# Predictions of a model fitted to DFT for known or invented materials

Compound	Symmetry	Theory	Remark	Highest zone-center phonon [cm⁻¹]
La2Te4O11	C2/c	ML-r2SCANh	without LO-TO splitting	801
GeMg64	P-43m	ML-DFT (r2SCAN)	without LO-TO splitting	311
Gd2WSe6	P2/c	ML-DFT (r2SCAN)	without LO-TO splitting	254
Ni5B5Te2Se3S5	P2/m	ML-DFT (r2SCAN)	without LO-TO splitting	934
SrCa3CdO5	Immm	ML-DFT (r2SCAN)	without LO-TO splitting	495
Sr2Mg3S5	Pnnm	ML-DFT (r2SCAN)	without LO-TO splitting	393
FrTaTeO6	P312	ML-DFT (r2SCAN)	without LO-TO splitting	750
CsNbO(P2O7)	P2_1/c	ML-DFT (r2SCAN)	without LO-TO splitting	1272
SrCuCdF6	C2	ML-r2SCAN+U	without LO-TO splitting	463
Ba2SiAs2	Cmce	ML-DFT (r2SCAN)	without LO-TO splitting	434
YAg2SbS4	P2/m	ML-r2SCAN+rVV10	without LO-TO splitting	269
Na2MgTe2	Ibam	ML-DFT (r2SCAN)	without LO-TO splitting	284
Ca2Mn2Ti4O11(OSr)4·2H2O	C2	ML-r2SCAN+U	without LO-TO splitting	2841
C3O6N8	P21212	ML-PBE0	without LO-TO splitting	2123
MgZrCO5	Cc	ML-DFT (r2SCAN)	without LO-TO splitting	1434
Al4GaFe5Pd5Pt	P4/mmm	ML-DFT (r2SCAN)	without LO-TO splitting	317
CaCdSb2Te7	R-3m	ML-DFT (r2SCAN)	without LO-TO splitting	201
Ba3Mo2O8	C2	ML-r2SCAN+U	without LO-TO splitting	840
PdW	Pnma	ML-DFT (r2SCAN)	without LO-TO splitting	217
Fe3TeO8	P2	ML-r2SCAN+U	without LO-TO splitting	725
Rb2PdMoS4	Fddd	ML-r2SCAN+rVV10	without LO-TO splitting	459
ZrSc2Si2Mo	P-6m2	ML-DFT (r2SCAN)	without LO-TO splitting	351
SiAsS	P-1	ML-DFT (r2SCAN)	without LO-TO splitting	547
LaEuO2F2	R-3m	ML-DFT (r2SCAN)	without LO-TO splitting	501